Rough figures, taken from calculations and perturbed at random.

The value we adopt for the approximate HSE06 trap depth Ec − Et (2−/3−) of the V_Al–Zn_Al pair in wurtzite aluminum nitride (remark: Zn_Al–v_Al can rearrange into a lower defect) is 2.95 eV.
Q: What is the approximate HSE06 with spin–orbit coupling E_seg (bulk → site) for substitutional P on Si site 13 (6 Ti and 1 Si neighbors) in the film of the amorphous Ti0.50Si0.50/Si contact (sample 8)? A: about -1.5 eV.
Note on interstitial lithium at the interface of Si0.5Ge0.5 grown on (111)-oriented silicon (0.65×10¹⁴ cm⁻²) (remark: the alloy is an ordered stand-in): segregation energy from bulk Si0.5Ge0.5 with approximate r²SCAN is 0.0 eV.
The approximate HSE06 band offset shift (Si0.5Ge0.5 − Si) for C incorporated on Ge or Si sites at the boundary between the Si0.5Ge0.5 layer and the underlying Si(111) (1.95×10¹⁴ cm⁻²) (remark: the alloy is an ordered stand-in) is about -0.06 eV.
Q: What is the approximate HSE06 pair binding energy (energy cost of separating the pair) for neutral pair from neutral constituents for the Lu_Hf–F_O pair in monoclinic hafnium oxide (#14)? A: 5.4 eV.
In this work, the CBM of Mo0.5W0.5S2 relative to WSe2 for Mo0.5W0.5S2 on WSe2 at the approximate r²SCAN+rVV10 with HSE06 band edges level is -0.7 eV.
Result for the Y_Al–Cl_O pair in corundum (alumina), approximate HSE06 level, metastable trap depth Ec − Et (+/0): 0.35 eV.
According to approximate HSE06, the 3D migration energy barrier Em for H migration by the interstitial mechanism in Ge (Fd-3m, diamond-cubic, charge +1) equals 0.7 eV.
Density functional theory with approximate HSE06 puts the pair binding energy (energy cost of separating the pair) for EF = Ev + Eg/2 for the V_C–Ge_C pair in carbon (#227) at 6.25 eV.
If you need the CBM of MgSe0.25Te0.75 relative to In0.5Al0.5Sb for the InxAl1−xSb (x = 0.5)/MgSe1−xTex (x = 0.75) heterojunction, pseudomorphic on In0.5Al0.5Sb(110) (remark: this method failed a lab check: barrier for electrons), approximate HSE06 with spin–orbit coupling gives 0.02 eV.
